These calculated values have been blurred a little, so none is exact

| Formula | Space group | System | Functional | +1/0 ionization level above the VBM [eV] |
|---|---|---|---|---|
| monoclinic HfO2 | P21/c | nearest-neighbor pair of Nb at a Hf site and substitutional In on the Hf sublattice | approximate HSE06 | -0.01 |